Estimates for ideal, clean interfaces

{"compound": "BaI2(101) with a WSi2(101) overlayer", "method": "estimated r²SCAN+rVV10", "remark": "this method failed a lab check: work of separation", "W_sep [J m-2]": 0.5}
{"compound": "CuPd(110) on a SnO2(100) substrate", "method": "estimated r²SCAN+rVV10", "remark": "this method failed a lab check: a work of adhesion's change between two substrates", "W_sep [J m-2]": 1.3}
{"compound": "Au(001) on PtSi(210) (MnP structure)", "method": "estimated r²SCAN+rVV10", "remark": "this method has passed no lab check, and failed one on pairs that react", "W_sep [J m-2]": 2.3}
{"compound": "CuS(0001) with an YMg(100) overlayer", "method": "estimated r²SCAN+rVV10", "W_sep [J m-2]": 4.7}
{"compound": "Pm-3m LaSn3(100) on Pm-3m LaPd3(100)", "method": "estimated r²SCAN+rVV10", "W_sep [J m-2]": 2.9}
{"compound": "hexagonal Co(10-10) with a Nb3Sn(110) overlayer", "method": "estimated r²SCAN+rVV10", "W_sep [J m-2]": 4.2}
{"compound": "Au(111) with a Ni3P(101) overlayer", "method": "estimated r²SCAN+rVV10", "W_sep [J m-2]": 2.4}
{"compound": "Bi4Si3O12(110) with a Fe(110) overlayer", "method": "estimated r²SCAN+rVV10", "remark": "this method failed a lab check: work of separation", "W_sep [J m-2]": 1.3}
{"compound": "CuGaO2(01-12) with a ScSb(100) overlayer", "method": "estimated r²SCAN+rVV10", "remark": "this method failed a lab check: work of separation", "W_sep [J m-2]": 0.8}
{"compound": "Rb2TeCl6(110) with a SrF2(110) overlayer", "method": "estimated r²SCAN+rVV10", "W_sep [J m-2]": 0.2}
{"compound": "Ba(110) on a Ta2O5(100) substrate", "method": "estimated r²SCAN+rVV10", "remark": "this method failed a lab check: a work of adhesion's change between two substrates", "W_sep [J m-2]": 1.3}
{"compound": "K2SO4(100) with a Pm(0001) overlayer", "method": "estimated r²SCAN+rVV10", "remark": "this method failed a lab check: work of separation", "W_sep [J m-2]": 0.6}
{"compound": "PdP2O6(010) with a CuAl(11-2) overlayer", "method": "estimated r²SCAN+rVV10", "remark": "this method failed a lab check: work of separation", "W_sep [J m-2]": 1.2}
{"compound": "Mo5Ge3(110) with a ZrIr3(111) overlayer", "method": "estimated r²SCAN+rVV10", "W_sep [J m-2]": 4.6}
{"compound": "MoSe2(0001) with a Dy(10-10) overlayer", "method": "estimated r²SCAN+rVV10", "remark": "this method failed a lab check: work of separation", "W_sep [J m-2]": 1.4}
{"compound": "YSF(10-10) with a Ba2ZnN2(001) overlayer", "method": "estimated r²SCAN+rVV10", "W_sep [J m-2]": 0.8}